{"compound": "Sc5Al6Zn35Co9", "space_group": "Cmmm, No. 65", "method": "ML-r2SCAN", "reflectance (λ = 650 nm) [%]": 58.7}
{"compound": "CoCuIn4", "space_group": "P4/mmm, No. 123", "method": "ML-r2SCAN", "reflectance (λ = 650 nm) [%]": 58.9}
{"compound": "Mg3Sc8Cu2Te2Pd2", "space_group": "C2/m", "method": "ML-r2SCAN", "reflectance (λ = 650 nm) [%]": 49.9}
{"compound": "NbNi2Te2S", "space_group": "P21/m", "method": "ML-r2SCAN+rVV10", "reflectance (λ = 650 nm) [%]": 42.6}
{"compound": "Ba2Mg6Ge3BiB", "space_group": "P-4m2", "method": "ML-r2SCAN", "reflectance (λ = 650 nm) [%]": 38.0}
{"compound": "Y5Lu4Zn3Co3Si6", "space_group": "P4/mmm", "method": "ML-r2SCAN", "reflectance (λ = 650 nm) [%]": 50.6}
{"compound": "CeTi8Al4Ga8P2", "space_group": "C2/m", "method": "ML-r2SCAN", "reflectance (λ = 650 nm) [%]": 53.3}
{"compound": "CaZn6Ga7Ge4", "space_group": "P4/mmm", "method": "ML-r2SCAN", "reflectance (λ = 650 nm) [%]": 76.9}
{"compound": "Pd5YZn6", "space_group": "Cmmm, No. 65", "method": "ML-r2SCAN", "reflectance (λ = 650 nm) [%]": 70.2}
{"compound": "Ba5AgSn4Ru10Rh2", "space_group": "I4/mmm, No. 139", "method": "ML-r2SCAN", "reflectance (λ = 650 nm) [%]": 51.6}
{"compound": "Sr2Mg7", "space_group": "P-31m, No. 162", "method": "ML-r2SCAN", "reflectance (λ = 650 nm) [%]": 76.9}
{"compound": "Mg2Si2Sr", "space_group": "Cmmm", "method": "ML-r2SCAN", "reflectance (λ = 650 nm) [%]": 42.1}
{"compound": "Zr2V3Si4", "space_group": "P21/c", "method": "ML-r2SCAN", "reflectance (λ = 650 nm) [%]": 51.2}
{"compound": "LaPt2P", "space_group": "P6222, No. 180", "method": "ML-r2SCAN", "reflectance (λ = 650 nm) [%]": 43.5}
{"compound": "Ba3RuGa", "space_group": "Fmmm, No. 69", "method": "ML-r2SCAN", "reflectance (λ = 650 nm) [%]": 49.3}
{"compound": "Ti2VCo3", "space_group": "P-3m1", "method": "ML-r2SCAN", "reflectance (λ = 650 nm) [%]": 48.0}